Machine-learning estimates for materials that may not exist (not simulated directly):

formula  symmetry  system  theory  remark  result
hexagonal La (0001) on top of orthorhombic MoGe$_{2}$ (001)  -  -  ML-r²SCAN+rVV10  this method failed a lab check  ideal work of separation (W$_{sep}$) 3.2 J/m2
V$_{2}$Te$_{3}$ in bilayer form  -  -  ML-r²SCAN+rVV10  this method failed a lab check  work of adhesion (W$_{ad}$) 0.34 J/m2
In$_{0.25}$Al$_{0.75}$N/Al$_{0.1875}$Ga$_{0.8125}$N heterostructure, strained to GaN (0001)  -  -  ML-HSE06 + SOC  this method failed a lab check  valence band lineup (In$_{0.25}$Al$_{0.75}$N measured from Al$_{0.1875}$Ga$_{0.8125}$N) 0.0 eV
LaIr$_{12}$Pd$_{21}$Zn$_{2}$  R$\bar{3}$, No. 148  (01$\bar{1}$2) surface plane  ML-r²SCAN  -  NH$_{3}$ adsorption energy using the regularized-restored SCAN (r²SCAN) functional -1.3 eV